A F_S center in As₄S₄ [P2₁/c] was studied in an ML model of the study of a defect (r2SCAN+rVV10, against HSE06's band edges) (remark: further charges may be stable), where its defect formation energy at mid-gap under the most favorable growth conditions equals 1.17 eV.
A F_Se center in BaSe₂ [C2/c] (growth conditions most conducive to defect formation) was studied in ML-r2SCAN+rVV10 with HSE06 band edges (remark: further charges may be stable), where its defect formation energy with E_F halfway between the VBM and CBM equals 1.13 eV.